Surrogate-model predictions

At the ML-estimated HSE06 level, the Ga_Zn-W_Zn pair in zinc-blende ZnS (F-43m) shows a binding energy (positive if they attract) (Fermi level at the conduction band's bottom) of 0.27 eV.
According to ML-estimated HSE06, Ag on La's site next to F on O's site in rhombohedral LaAlO3 has a binding energy (positive if they attract) (between neutral defects) of 5.08 eV.
According to ML-predicted HSE06, substitutional tin on the zirconium sublattice beside substitutional aluminum on the zirconium sublattice in monoclinic ZrO2 (P21/c) has a binding energy with the Fermi level at the host's own trapped hole's level of 0.15 eV.
According to surrogate HSE06, a complex of one Si atom in place of a host Hf atom and one K atom in place of a host Hf atom at nearest-neighbour separation in monoclinic HfO2 has a binding energy for K_Hf(+1) + Si_Hf(0) → K_Hf–Si_Hf(+1) of 1.98 eV.